Output of a DFT surrogate for real and hypothetical materials (not simulated directly):

orthorhombic Ga$_{2}$InSc$_{8}$ [Immm] by ML-r2SCAN -> bulk modulus 68 GPa
hexagonal CuNa$_{2}$Sb [P6$_{3}$/mmc] by ML-r2SCAN -> bulk modulus 33.6 GPa
Sr2O(CN2) [C2/c] by ML-r2SCAN -> bulk modulus 68 GPa
monoclinic Fe$_{6}$Ru$_{2}$Ta$_{3}$Ti [Pm] by ML-r2SCAN -> bulk modulus 201 GPa
tetragonal Ge$_{4}$TaZr$_{5}$ [P4/m] by ML-r2SCAN -> bulk modulus 145 GPa
tetragonal NdSm$_{7}$V$_{32}$ [I4$_{1}$/a] by ML-r2SCAN -> bulk modulus 87 GPa
trigonal CoIn$_{2}$Ru$_{5}$ScTi$_{3}$ [P$\bar{3}$m1] by ML-r2SCAN -> bulk modulus 191 GPa
orthorhombic Ba$_{2}$H$_{3}$LuO$_{2}$ [Cccm] by ML-r2SCAN -> bulk modulus 58 GPa
orthorhombic C$_{10}$H$_{18}$N$_{4}$O$_{3}$ [Cmcm] by ML-r²SCAN+rVV10 -> bulk modulus 15.2 GPa
monoclinic B$_{21}$C$_{3}$N$_{32}$Ti$_{7}$Zr [C2/m] by ML-r2SCAN -> bulk modulus 126 GPa
ZrCo6Ge6 [Cmcm] by ML-r2SCAN -> bulk modulus 182 GPa
rhombohedral Al$_{7}$Sr$_{2}$ [R$\bar{3}$m] by ML-r2SCAN -> bulk modulus 57 GPa
orthorhombic GeSe$_{4}$Th$_{5}$ [Immm] by ML-r²SCAN+rVV10 -> bulk modulus 103 GPa
tetragonal CoLa$_{2}$Si$_{4}$Sn$_{3}$ [P$\bar{4}$m2] by ML-r2SCAN -> bulk modulus 75 GPa
hexagonal B$_{4}$CN$_{3}$Rb [P6$_{3}$/mmc] by ML-r2SCAN -> bulk modulus 99 GPa
monoclinic AlBiS$_{2}$ [P2/c] by ML-r2SCAN -> bulk modulus 70 GPa